Estimates for ideal, clean interfaces

* Im-3m Mo(110) on I4/m Zr5Te4(100): ML-r2SCAN+rVV10 work of separation 1.92 J/m^2